EuY5S6 (space group C2/m) | ML-DFT (r2SCAN) | resistivity times mean free path: 18 ×10⁻¹⁶ Ω m²
NiLaN (space group Pnma) | ML-DFT (r2SCAN) | resistivity times mean free path: 96 ×10⁻¹⁶ Ω m²
PdAgLa4Sr4C2 (space group P4mm) | ML-DFT (r2SCAN) | resistivity times mean free path: 38 ×10⁻¹⁶ Ω m²
Zn2Pd8Co (space group C2/m) | ML-DFT (r2SCAN) | resistivity times mean free path: 15 ×10⁻¹⁶ Ω m²
BaSc6Al2Pt23Rh36 (space group Pmmm) | ML-DFT (r2SCAN) | resistivity times mean free path: 12 ×10⁻¹⁶ Ω m²
La6Nb10Ni3B6Pd3N3 (space group P31m) | ML-DFT (r2SCAN) | resistivity times mean free path: 33 ×10⁻¹⁶ Ω m²
SnPt5Y (space group P4/mmm) | ML-DFT (r2SCAN) | resistivity times mean free path: 20 ×10⁻¹⁶ Ω m²
Au4IrYb5 (space group P4/mmm) | ML-DFT (r2SCAN) | resistivity times mean free path: 13 ×10⁻¹⁶ Ω m²
GaRhMnTi (space group F-43m) | ML-DFT (r2SCAN) | resistivity times mean free path: 20 ×10⁻¹⁶ Ω m²
SnMnV6 (space group Immm) | ML-DFT (r2SCAN) | resistivity times mean free path: 18 ×10⁻¹⁶ Ω m²
Pt3Ag5In4Zn3Y3Sr4 (space group P1) | ML-DFT (r2SCAN) | resistivity times mean free path: 22 ×10⁻¹⁶ Ω m²
Ga3La5 (space group I4/mcm) | ML-DFT (r2SCAN) | resistivity times mean free path: 31 ×10⁻¹⁶ Ω m²
Y4GeSe3 (space group P63/mmc) | ML-r2SCAN+rVV10 | resistivity times mean free path: 25 ×10⁻¹⁶ Ω m²
PdZn3AlTi (space group P-1) | ML-DFT (r2SCAN) | resistivity times mean free path: 20 ×10⁻¹⁶ Ω m²
SrPdAl9 (space group P63/mmc) | ML-DFT (r2SCAN) | resistivity times mean free path: 20 ×10⁻¹⁶ Ω m²
CrV5Si2 (space group P-4m2) | ML-DFT (r2SCAN) | resistivity times mean free path: 13 ×10⁻¹⁶ Ω m²
MgPd6Ba2P (space group P63/mmc) | ML-DFT (r2SCAN) | resistivity times mean free path: 36 ×10⁻¹⁶ Ω m²
MgPaMn2Al2 (space group P4mm) | ML-DFT (r2SCAN) | resistivity times mean free path: 28 ×10⁻¹⁶ Ω m²
Al2Fe2YP (space group P4/mmm) | ML-DFT (r2SCAN) | resistivity times mean free path: 20 ×10⁻¹⁶ Ω m²
SnAl2Zn2 (space group P63/mmc) | ML-DFT (r2SCAN) | resistivity times mean free path: 10 ×10⁻¹⁶ Ω m²
Ca2ZnIn3 (space group P63/mmc) | ML-DFT (r2SCAN) | resistivity times mean free path: 26 ×10⁻¹⁶ Ω m²
PbPt2CrAlSe7 (space group Cmcm) | ML-DFT (r2SCAN) | resistivity times mean free path: 77 ×10⁻¹⁶ Ω m²
Ni20Zn3B6 (space group Fm-3m) | ML-DFT (r2SCAN) | resistivity times mean free path: 19 ×10⁻¹⁶ Ω m²
AgCo2ZrYLa4 (space group Amm2) | ML-DFT (r2SCAN) | resistivity times mean free path: 27 ×10⁻¹⁶ Ω m²
InHf4S8 (space group R-3m) | ML-r2SCAN+rVV10 | resistivity times mean free path: 41 ×10⁻¹⁶ Ω m²
Ga2In2Ba3 (space group Immm) | ML-DFT (r2SCAN) | resistivity times mean free path: 39 ×10⁻¹⁶ Ω m²
GaCa2PdP6B2 (space group R-3m) | ML-DFT (r2SCAN) | resistivity times mean free path: 44 ×10⁻¹⁶ Ω m²
AuPt4Y2Te3 (space group P-4m2) | ML-DFT (r2SCAN) | resistivity times mean free path: 24 ×10⁻¹⁶ Ω m²
W5Si (space group P4/mmm) | ML-DFT (r2SCAN) | resistivity times mean free path: 13 ×10⁻¹⁶ Ω m²
GaNi6Y2 (space group C2/m) | ML-DFT (r2SCAN) | resistivity times mean free path: 16 ×10⁻¹⁶ Ω m²
Pt4RhNi4 (space group I4/mmm) | ML-DFT (r2SCAN) | resistivity times mean free path: 8 ×10⁻¹⁶ Ω m²
Zr2Sc3 (space group C2/c) | ML-DFT (r2SCAN) | resistivity times mean free path: 21 ×10⁻¹⁶ Ω m²